Surrogate-model predictions

beta-Ga₂O₃ (C2/m, monoclinic), substitutional hafnium on the gallium site next to interstitial manganese / ML-HSE (remark: shallow levels aren't counted) / trap level Et − Ev (3+/2+): 2.2 eV
monoclinic HfO₂ (P2₁/c, monoclinic), substitutional fluorine on the oxygen site next to substitutional niobium on the hafnium site / surrogate HSE / binding energy (isolated defects minus complex) for F_O¹⁺ + Nb_Hf¹⁻ → (F_O–Nb_Hf)⁰: 0.44 eV
alpha-quartz SiO₂, substitutional aluminum on the silicon site next to substitutional lithium on the silicon site / ML-estimated HSE / binding energy (isolated defects minus complex) for Al_Si¹⁻ + Li_Si³⁻ → (Al_Si–Li_Si)⁴⁻: -2.41 eV
baddeleyite (ZrO₂), substitutional tantalum on the zirconium site next to interstitial nitrogen / surrogate HSE (remark: shallow levels aren't counted) / trap depth Ec − Et (4+/3+): 4.12 eV
sphalerite (ZnS), substitutional silver on the zinc site next to substitutional tungsten on the zinc site / ML-predicted HSE / binding energy (isolated defects minus complex) for neutral defects: 2.02 eV
diamond cubic Si (Fd-3m), As on Si's site next to Br on Si's site / ML-predicted HSE / binding energy (isolated defects minus complex) for neutral defects: 1.14 eV
β-Si₃N₄ (P6₃/m, hexagonal), substitutional phosphorus on the silicon site next to interstitial beryllium / surrogate HSE (remark: shallow levels aren't counted) / trap level Et − Ev (2−/3−): 5.08 eV
ZrSiO₄ (I4₁/amd, tetragonal), substitutional zinc on the zirconium site next to a silicon vacancy defect / surrogate HSE / binding energy (isolated defects minus complex) for Zn_Zr²⁻ + Vac_Si⁰ → (Zn_Zr–Vac_Si)²⁻: 0.54 eV
4H-SiC, substitutional sulfur on the carbon site next to interstitial sodium / ML-estimated HSE (remark: shallow levels aren't counted) / trap level Et − Ev (2+/1+): 2.06 eV
bixbyite In2O3 (Ia-3), Te on O's site next to interstitial Cu / estimated HSE (remark: shallow levels aren't counted) / trap level Et − Ev (5+/4+): 0.25 eV
alpha-Al2O3 (R-3c), Sn on Al's site next to Y on Al's site / ML-HSE (remark: shallow levels aren't counted) / trap level Et − Ev (1−/2−): 8.04 eV
rutile SnO2 (P42/mnm), Be on Sn's site next to S on O's site / ML-estimated HSE (remark: shallow levels aren't counted) / trap level Et − Ev (0/2−): 2.37 eV
wurtzite GaN, substitutional calcium on the gallium site next to gallium on the nitrogen site / estimated HSE (remark: shallow levels aren't counted) / trap depth Ec − Et (1−/2−): 0.14 eV
fluorite-type CoSi₂, diffusion of the Hf_Co-Vac_Co complex / ML-r²SCAN / migration barrier: 2.69 eV
zinc-blende GaP (F-43m, cubic), substitutional calcium on the gallium site next to interstitial nitrogen / ML-estimated HSE / binding energy (isolated defects minus complex) for Fermi energy at the conduction band edge: -0.15 eV
wurtzite AlN (P6₃mc, hexagonal), substitutional carbon on the nitrogen site next to substitutional tin on the aluminum site / surrogate HSE / binding energy (isolated defects minus complex) for Fermi energy at the conduction band edge: -0.07 eV
tetragonal GeO₂, substitutional cadmium on the germanium site next to substitutional nitrogen on the oxygen site / ML-predicted HSE (remark: shallow levels aren't counted) / trap level Et − Ev (1+/1−): 1.51 eV
wurtzite ZnO, substitutional yttrium on the zinc site next to interstitial hydrogen / surrogate HSE / binding energy (isolated defects minus complex) for Y_Zn¹⁺ + Hᵢ¹⁺ → (Y_Zn–Hᵢ)²⁺: -0.4 eV
2H-MoS₂, substitutional yttrium on the molybdenum site next to substitutional yttrium on the molybdenum site / ML-predicted HSE (remark: shallow levels aren't counted) / trap level Et − Ev (2−/3−): 1.05 eV
InGaZnO4 (P2/m), Hf on Zn's site next to Li on Ga's site, an ordered alloy / ML-estimated HSE / binding energy (isolated defects minus complex) for Hf_Zn²⁺ + Li_Ga¹⁻ → (Hf_Zn–Li_Ga)¹⁺: 1.01 eV
wurtzite BeO (P6₃mc, hexagonal), substitutional sodium on the beryllium site next to interstitial nickel / ML-predicted HSE / binding energy (isolated defects minus complex) for Na_Be¹⁻ + Niᵢ²⁺ → (Na_Be–Niᵢ)¹⁺: 2.09 eV
zinc-blende SiGe, germanium vacancy defect next to interstitial lithium, an ordered alloy / ML-estimated HSE / binding energy (isolated defects minus complex) for Fermi energy at mid-gap: 1.24 eV
ordered zinc-blende InGaAs₂, hafnium interstitial migration, 4+ charge state / estimated HSE / migration barrier: 1.69 eV
zinc-blende GaAs, diffusion of the Cl_As-Vac_As complex, 1+ charge state / ML-estimated r²SCAN / migration barrier: 2.57 eV